{"compound": "Sm5S8", "space_group": "C2/m", "method": "ML-r2SCAN", "room-temperature resistivity [μΩ cm]": 100}
{"compound": "SiAuSb", "space_group": "F-43m", "method": "ML-r2SCAN", "room-temperature resistivity [μΩ cm]": 37}
{"compound": "Sc₆Se₅ (scandium selenide)", "space_group": "R3m", "method": "ML-r2SCAN", "room-temperature resistivity [μΩ cm]": 122}
{"compound": "BaScCu₄ intermetallic", "space_group": "Immm", "method": "ML-r2SCAN", "room-temperature resistivity [μΩ cm]": 28}
{"compound": "Sc3AlN", "space_group": "Immm", "method": "ML-r2SCAN", "room-temperature resistivity [μΩ cm]": 27}
{"compound": "TiFe₆Si₆ (titanium iron silicide)", "space_group": "P6/mmm", "method": "ML-PBEsol", "room-temperature resistivity [μΩ cm]": 99}
{"compound": "Fe₅Rh₄Si₁₀ (iron rhodium silicide)", "space_group": "P4/mbm", "method": "ML-PBEsol", "room-temperature resistivity [μΩ cm]": 44}
{"compound": "NdCu₂Mg intermetallic", "space_group": "Fm-3m", "method": "ML-r2SCAN", "room-temperature resistivity [μΩ cm]": 30}
{"compound": "MgSc₇ intermetallic", "space_group": "Fm-3m", "method": "ML-r2SCAN", "room-temperature resistivity [μΩ cm]": 89}
{"compound": "Fe₆Al₇Zr₂Si₅Ge₃", "space_group": "Pmm2", "method": "ML-PBEsol", "room-temperature resistivity [μΩ cm]": 53}
{"compound": "Be10Zn5Sn9SbN2", "space_group": "P63/mcm", "method": "ML-r2SCAN", "room-temperature resistivity [μΩ cm]": 31}
{"compound": "Nb₄SnC₂Bi", "space_group": "P-6m2", "method": "ML-r2SCAN", "room-temperature resistivity [μΩ cm]": 24}